# Predictions of a model fitted to DFT for materials that may not exist

According to ML-DD-r2SCANH with spin-orbit coupling, SrSbS2F (Pca21) has an estimated band gap of 1.64 eV.
At the ML-HSE06 level, hexagonal Ba$_4$NaMo$_2$Ir$_2$O$_{16}$ (No. 194) shows an estimated band gap of 1.39 eV.
At the ML-HSE06 level, orthorhombic francium indium phosphide Fr$_3$InP$_2$ (No. 72) shows an estimated band gap of 1.04 eV.
At the ML-HSE06 level, orthorhombic K$_3$WOS$_3$Cl (No. 29) shows an estimated band gap of 3.39 eV.
According to ML-HSEsol, monoclinic Cd$_7$PdGa$_{16}$S$_{16}$Se$_{16}$ (No. 5) has an estimated band gap of 1.48 eV.
According to ML-DD-r2SCANH with spin-orbit coupling, trigonal zinc protactinium oxide ZnPa$_2$O$_6$ (No. 162) has an estimated band gap of 5.13 eV.
At the ML-HSE06 level, orthorhombic strontium manganese potassium sulfide Sr$_2$MnKS$_5$ (No. 36) shows an estimated band gap of 0.36 eV.
According to an ML model of an optimally tuned hybrid with spin-orbit coupling, orthorhombic calcium hafnium oxide Ca$_3$Hf$_2$O$_7$ (No. 68) has an estimated band gap of 6.74 eV.
At the ML-HSE06 level, rhombohedral cesium calcium cadmium chloride Cs$_2$CaCdCl$_6$ (No. 146) shows an estimated band gap of 5.48 eV.
According to ML-HSEsol, tetragonal barium tin vanadium oxide Ba$_2$SnVO$_6$ (No. 139) has an estimated band gap of 2.78 eV.
At the ML-HSE06 level, In6Ga3Ge6Te12Se10 (P1) shows an estimated band gap of 0.52 eV.
According to ML-HSE06, InAl2P3 (Imm2) has an estimated band gap of 2.27 eV.
At the ML-G0W0 with spin-orbit coupling level, orthorhombic Tb(SeO$_3$)I (No. 62) (remark: 4f levels left out) shows an estimated band gap of 5.79 eV.
According to ML-HSE06, triclinic Y$_3$SbO$_7$ (No. 2) has an estimated band gap of 4.89 eV.
At the ML-HSE06 level, TaVO3F4 (Pm) shows an estimated band gap of 4.10 eV.
At the ML-HSE06 level, tetragonal Pb$_2$BeSi$_2$O$_7$ (No. 113) shows an estimated band gap of 4.48 eV.